Estimates from a network trained on simulations for possibly hypothetical materials.

| compound | theory | remark | barrier height for electrons going from KTaO3 to Ba0.5Sr0.5Hf0.75Ti0.25O3 [eV] |
|---|---|---|---|
| KTaO3/Ba0.5Sr0.5Hf0.75Ti0.25O3 on BaZr0.25Ti0.75O3(001) | an ML model of a dielectric-dependent hybrid+SOC | this method failed a lab check | 0.84 |